# Machine-learning estimates for known or invented materials (not first-principles results)

[ML-r2SCAN+rVV10] R3m GeS(112̄0) covered by Fm3̄m NbN(100) (remark: this method failed a lab check): separation work = 1.2 J/m²
[ML-r2SCAN with HSE06 band edges] VNi₂Ga/O-terminated diamond(110) Schottky junction (remark: this method failed a lab check): Schottky barrier to the conduction band = 3.3 eV
[ML-DFT (r2SCAN)] La2Pd4AuGa3 (space group Cmcm): bulk modulus B0 = 107 GPa
[ML-r2SCAN+rVV10] MnI₂ bilayer (remark: this method failed a lab check): interfacial work of separation = 0.20 J/m²
[ML-r2SCAN+rVV10] Cs10Po2Te3Se15 (space group R3m), at 300 K: κL (isotopically pure) = 0.31 W/(m·K)
[ML-r2SCAN+rVV10] As₄CdSi₂Zn (space group I4̄): direction-averaged phonon thermal conductivity of the isotopically pure crystal at room temperature from the Boltzmann transport equation with r2SCAN = 11 W/(m·K)
[ML-hybrid DFT (HSE06)] O₂₃Pb₈Ti₈ (space group Pmm2): predicted energy band gap = 1.3 eV
[ML-r2SCAN+U+rVV10] Mn₂O₈Sr₃Y (space group Amm2): bulk modulus B0 = 147 GPa
[ML-r2SCAN+rVV10] LaIn7Te20 (space group Cm), (100) surface: E_surf = 0.2 J/m²
[ML-r2SCAN+U] F₆MgMnV (space group C2): effective mass of electrons = 2.2 m_e
[ML-DFT (r2SCAN)] a-Si₂₅.₆Sc₉.₃La₂.₂O₅₂.₃N₁₀.₇ (remark: a learned potential made the glass): predicted band gap including tail states = 3.5 eV
[ML-r2SCAN+rVV10 with HSE06 band edges] P6₃/mmc Na₃Sb(0001) on R3̄m RbTmS₂(0001) (remark: 4f levels left out): VBM of Na₃Sb relative to RbTmS₂ = 2.1 eV
[ML-DFT (r2SCAN)] AlV/amorphous HfO₂ (remark: a learned potential made the glass; this method failed a lab check): metal gate effective work function = 3.6 eV
[ML-hybrid DFT (HSE06)] At₂FLi₃ (space group Cmcm): predicted energy band gap = 4.2 eV
[an ML model of a dielectric-dependent hybrid + SOC] junction between SrSnO₃ and LaSc₀.₇₅Al₀.₂₅O₃, pseudomorphic on SrTiO₃(001) (remark: this method failed a lab check): VBM of SrSnO₃ relative to LaAl₀.₂₅Sc₀.₇₅O₃ = -0.8 eV
[ML-DFT (r2SCAN)] Cu₂Pd₂Zn₇ (space group Imm2), (010) facet: work function φ = 4.5 eV
[ML-DFT (r2SCAN)] ScIr on SiGe(001): areal energy density of the interface = 0.6 J/m²
[ML-r2SCAN+rVV10] Fm3̄m HfN(100) covered by Pbcn W₂C(101) (remark: this method failed a lab check): separation work = 3.9 J/m²
[ML-r2SCAN with HSE06 band edges] CuZn3InS5 (space group P1), Sn on In's site (remark: further charges may be stable): ε(+1/0) − Ev = 1.5 eV
[ML-DFT (r2SCAN)] CdF₆K₂Sr (space group P2₁/c): effective mass of electrons = 0.6 m_e
[ML-DFT (r2SCAN)] amorphous Fe69Zn22Ti9 (remark: a learned potential made the glass): density = 7.4 g/cc
[ML-DFT (r2SCAN)] a-GeSe₉ (remark: a learned potential made the glass): static dielectric constant ε0 = 8
[ML-DD-RSH-CAM] P₁₄Sr₃ (space group P2₁/c), vacant phosphorus site (Va_P) (remark: further charges may be stable): ε(+1/0) − Ev = 1.6 eV
[ML-hybrid DFT (HSE06)] GeLa₃NaO₇ (space group I4mm): predicted energy band gap = 4.7 eV
[an ML model of a learned potential] amorphous Ta95Al5 oxynitride with 29% N: density = 6.1 g/cc
[ML-HSE06 + SOC] junction between InP and Al₀.₆₈₇₅In₀.₃₁₂₅As, pseudomorphic on In₀.₃₁₂₅Ga₀.₆₈₇₅As(001) (remark: this method failed a lab check): VBM of InP relative to In₀.₃₁₂₅Al₀.₆₈₇₅As = -0.1 eV
[ML-hybrid DFT (HSE06)] SrMnO3 (space group P63/mmc), (11-20) surface, from the bulk band edges: ionization potential = 7.2 eV
[ML-DFT (r2SCAN)] MgRhSr (space group P4/nmm): ωp = 3.7 eV
[ML-r2SCAN with HSE06's shift] a-Sb-Se-Ge-Te (31 at.% Se, 19 at.% Ge and 16 at.% Te, balance Sb) (remark: a learned potential made the glass; this method failed a lab check): predicted optical band gap (Tauc) = 0.6 eV
[ML-DFT (r2SCAN)] N₃Si₃Ti₄Y₂ (space group C2/c): formation enthalpy = -1.3 eV/atom
[ML-r2SCAN+rVV10 with HSE06 band edges] SrCd2As2 (space group P-3m1), interstitial Sr (remark: further charges may be stable): ε(+1/0) − Ev = 1.0 eV
[ML-r2SCAN+rVV10] Cr₂S₃Se (space group P3m1), (0001) facet: work function φ = 6.2 eV